Compound	Symmetry	System	Theory	Remark	Result
non-crystalline Si₂₁As₂₀Sb₂₇S₃₂	-	-	an ML model of a learned potential	-	mass per unit volume 3.6 g/cm³
CuPt₆Mn₅	Immm, no. 71	-	ML-DFT (r2SCAN)	-	plasma energy 3.2 eV
a-ZrO₂ with a crystalline MoTiN₂ metal gate, with 4.5 O/nm² at the interface	-	-	ML-DFT (r2SCAN)	a learned potential made the glass	work per unit area to separate the interface without relaxation 4.4 J/m²
Fd-3m Si(110) on Fd-3m LaNi2(110)	-	-	ML-r²SCAN+rVV10	this method failed a lab check	work of separation W_sep 3.2 J/m²
P₁₂O₂₅	Pmn2₁, no. 31	interstitial O (Oᵢ) diffusion, path: the easiest	ML-HSE06 on a learned potential's paths	-	barrier height for migration 1.1 eV
V₂CeBaO₈	P-3m1, no. 164	-	ML-DFT (r2SCAN)	-	static ε_r 16
amorphous As39Bi32In29	-	-	ML-DFT (r2SCAN)	a learned potential made the glass	DC dielectric constant 30
(001)-oriented ZnCu₂₂Pt₈Sr surface	P4/mmm, no. 123	-	ML-RPBE	-	RPBE ΔE_ads(*C) 3.3 eV